ML estimates for possibly hypothetical materials (not simulated directly):

When La3Cu2Si3(001) surface [No. 63] is calculated with ML-RPBE, the *OOH adsorption energy ΔE from RPBE is 1.6 eV.

When Co8BeAl5(201) surface [No. 65] is calculated with an ML model of the study of adsorption in HSE06+D4 (starting from r2SCAN's structures), the S adsorption energy (HSE06+D4) is -2.5 eV.

When Pt3ReAs(112) surface [No. 99] is calculated with ML-RPBE, the ΔE_H (RPBE) is -0.4 eV.

When GeSb4S7(0001) surface [No. 164] is calculated with ML-RPBE, the ΔE_C (RPBE) is 4.6 eV.

When the (100) surface of MgZn2P6 [Pna21] is calculated with ML-RPBE, the ΔE_O (RPBE) is 0.2 eV.

We ran an ML model of the study of adsorption in HSE06+D4 (starting from r2SCAN's structures) on CaTi2Ir2(110) surface [No. 139] and found that its H adsorption energy (HSE06+D4) is -1.0 eV.

We ran ML-RPBE on ordered Zr0.875Hf0.125O(100) surface [No. 225] and found that its ΔE_O (RPBE) is -2.2 eV.

We ran ML-r2SCAN on RhIn2Ga(110) surface [No. 136] and found that its *NH3 adsorption energy ΔE from r2SCAN is -0.7 eV.

When ordered Ta0.5Nb0.5As(011) surface [No. 44] is calculated with an ML model of the study of adsorption in HSE06+D4 (starting from r2SCAN+rVV10's structures), the O adsorption energy (HSE06+D4) is -2.0 eV.

When the (101) surface of La14ScAl [P4/mmm] is calculated with ML-RPBE, the ΔE_N (RPBE) is -2.5 eV.

We ran an ML model of the study of adsorption in HSE06+D4 (starting from r2SCAN's structures) on a (210)-oriented surface of UTeO5 (uranyl tellurite) [No. 57] and found that its F adsorption energy (HSE06+D4) is 1.1 eV.

We ran an ML model of the study of adsorption in HSE06 (starting from r2SCAN's structures) on Ti2TcO6(010) surface [No. 44] and found that its HSE06 adsorption energy of OH is 0.6 eV.